YCu5S4 [Immm, no. 71]
functional: ML-DFT-r2SCAN
bulk elastic modulus: 87 GPa

EuCl2 (europous chloride) [Pnnm, no. 58]
functional: ML-DFT-r2SCAN
bulk elastic modulus: 29.5 GPa